Values estimated by a neural network for possibly hypothetical materials (not first-principles results).

Calculations on AlSiAsO$_{6}$ in P4$_{2}$nm with ML-DD-r²SCANH with spin-orbit coupling yield a predicted bandgap of 6.3 eV.
With ML-r²SCAN, we obtain for a neutral Sn vacancy in CeMnSn in P-62m (Sn-rich) a defect formation enthalpy ΔH$_{f}$ of 2.6 eV.